Estimated by a model fitted to DFT

Formula; Functional; Remark; Result
Zr₃Te(110)/NaBr(100); ML-estimated r2SCAN+rVV10; this method failed a lab check: work of separation; work of separation per unit area 0.63 J m⁻²
Ba₂Nb₅O₉(001)/Co₂MnSn(100); ML-estimated r2SCAN+rVV10; -; work of separation per unit area 3 J m⁻²
Pm-3m TbHg(100) on P63mc MgTe(10-10); ML-estimated r2SCAN+rVV10; this method failed a lab check: work of separation; work of separation per unit area 1.27 J m⁻²
Pt3Sn(111) on SiO2(001) (α-cristobalite structure); ML-estimated r2SCAN+rVV10; this method failed a lab check: a work of adhesion's change between two substrates; interface separation energy 1.58 J m⁻²
Ta(110)/BaAg₅(112̄1); ML-estimated r2SCAN+rVV10; -; work of separation per unit area 2.55 J m⁻²
Ru(0001)/Cu₂CdGeTe₄(103); ML-estimated r2SCAN+rVV10; this method failed a lab check: work of separation; work of separation per unit area 2.45 J m⁻²
Pm-3m NiAl(111) on P63/mmc AlTi4N3(0001); ML-estimated r2SCAN+rVV10; -; work of separation per unit area 4.6 J m⁻²
Ag₂MoO₄(110)/Na₂PtO₂(010); ML-estimated r2SCAN+rVV10; -; work of separation per unit area 1.65 J m⁻²
Mo₂N(101)/Pd₂B(101); ML-estimated r2SCAN+rVV10; -; work of separation per unit area 4.18 J m⁻²
TaSe₃(102̄)/AuZn(100); ML-estimated r2SCAN+rVV10; -; work of separation per unit area 1.26 J m⁻²
GaAs(100)/BaMgF₄(010); ML-estimated r2SCAN+rVV10; -; work of separation per unit area 0.39 J m⁻²
MgAg(111)/trigonal La₂O₃(011̄1); ML-estimated r2SCAN+rVV10; this method failed a lab check: work of separation; work of separation per unit area 1.07 J m⁻²
SrAg₅(0001)/NdGaO₃(110); ML-estimated r2SCAN+rVV10; this method failed a lab check: work of separation; work of separation per unit area 1.18 J m⁻²
Pm-3m LiTl(110) on Pm-3m FeNi3(111); ML-estimated r2SCAN+rVV10; -; work of separation per unit area 2.31 J m⁻²
Ba₅Ta₄O₁₅(0001)/K₃P(101̄0); ML-estimated r2SCAN+rVV10; -; work of separation per unit area 1 J m⁻²
Cu(100)/InPO₄(011); ML-estimated r2SCAN+rVV10; this method failed a lab check: work of separation; work of separation per unit area 1.29 J m⁻²
NbGa₃(001)/CuGaSe₂(110); ML-estimated r2SCAN+rVV10; this method failed a lab check: work of separation; work of separation per unit area 1.39 J m⁻²
hexagonal NbN(101̄1)/Re(101̄0); ML-estimated r2SCAN+rVV10; -; work of separation per unit area 4.61 J m⁻²
Nb₃Au(111)/NiSi₂(111); ML-estimated r2SCAN+rVV10; -; work of separation per unit area 3.72 J m⁻²
ZrC(100)/Ca(111); ML-estimated r2SCAN+rVV10; -; work of separation per unit area 1.74 J m⁻²
rhombohedral Ga₂O₃(101̄1)/RbBr(100); ML-estimated r2SCAN+rVV10; -; work of separation per unit area 0.45 J m⁻²
Sr₃V₂O₈(011̄2)/MgS(100); ML-estimated r2SCAN+rVV10; -; work of separation per unit area 0.83 J m⁻²
ZrC(100)/MgTa₂O₆(100); ML-estimated r2SCAN+rVV10; this method failed a lab check: work of separation; work of separation per unit area 0.76 J m⁻²
CoPt(001)/Au(111); ML-estimated r2SCAN+rVV10; -; work of separation per unit area 3.42 J m⁻²
Fm-3m Al(111) on R-3m As(0001); ML-estimated r2SCAN+rVV10; -; work of separation per unit area 0.62 J m⁻²
Ca(111)/Zr₂InN(0001); ML-estimated r2SCAN+rVV10; -; work of separation per unit area 2.01 J m⁻²
Cr₂AlC(0001)/CsCuO(110); ML-estimated r2SCAN+rVV10; this method failed a lab check: work of separation; work of separation per unit area 0.74 J m⁻²
VRh₃(111)/TiO₂(101) (P4₂/mnm); ML-estimated r2SCAN+rVV10; this method failed a lab check: work of separation; work of separation per unit area 2.23 J m⁻²
Au(001) deposited on Ta₂C(011̄2); ML-estimated r2SCAN+rVV10; this method has passed no lab check, and failed one on pairs that react; interface separation energy 3.51 J m⁻²
NdZn(100)/LaCu₂(0001); ML-estimated r2SCAN+rVV10; -; work of separation per unit area 2.66 J m⁻²
Nb(100)/Ta₄N₅(001); ML-estimated r2SCAN+rVV10; -; work of separation per unit area 3.62 J m⁻²
AgAuF₄(101)/Se(101̄0); ML-estimated r2SCAN+rVV10; -; work of separation per unit area 0.27 J m⁻²